Approximate values: calculated results with some random noise added.

Our approximate HSE06 estimate of the E_bind (energy cost of separating the pair) for neutral defects for the Y_Al–Ti_Al pair in AlN is 0.1 eV.
If you need the (1+/3+) thermodynamic transition level above the valence band edge for Lu on Hf's site next to S on O's site in monoclinic HfO2 (P21/c) (remark: a level of Lu_Hf–S_O may be missing), approximate r2SCAN gives 0.97 eV.
For a V_Zr center in HfZrO4 (Pc, an ordered alloy) (remark: v_Zr can rearrange into a lower defect), the metastable (4-/3-) thermodynamic transition level above the valence band edge expected from approximate r2SCAN is 0.44 eV.
The barrier height Φ_Bp obtained with approximate r2SCAN with HSE06 band edges for the interface between largely disordered Pb3Ir and a-Al2O3, interfacial oxygen 2 nm⁻² (remark: a learned potential made the glass; doubtful) is 3.5 eV.
Based on approximate HSE06, the metastable (1-/0) thermodynamic transition level below the conduction band edge for the N_O–Ca_La pair in rhombohedral perovskite LaAlO3 (remark: the host may rearrange around Ca_La–N_O(0)) is estimated at about 3.21 eV.
Note that the approximate r2SCAN+rVV10 with HSE06 band edges valence band lineup (GaSe measured from BiOCl) for BiOCl/GaSe bilayer (remark: this method failed a lab check: barrier for holes) is 1.6 eV.
The predicted ideal work of separation (W_sep) for monoclinic MoO2(010) covered by Ir(111), using approximate r2SCAN+rVV10, is 2.50 J/m^2.
If you need the metastable (5-/4-) thermodynamic transition level below the conduction band edge for the Ta_Hf–Mg_Hf pair in HfO2 (Pca21) (remark: some electrons of Mg_Hf–Ta_Hf(-5) may be the host's own; Mg_Hf–Ta_Hf(-5) may not be converged), approximate HSE06 gives about 0.73 eV.
Using approximate r2SCAN (VASP, unrelaxed), we find that the electron SBH shift for the S-doped a-Ti0.33Si0.67/Si contact (sample 2, dopant on Si site 1 in plane 1, with 4 Si neighbors) is -0.34 eV.
Method: approximate r2SCAN+rVV10 with HSE06 band edges; property: valence band lineup (MgGeP2 measured from Sr2B2O5); structure: the MgGeP2(110)/Sr2B2O5(001) interface; value: 3.96 eV.
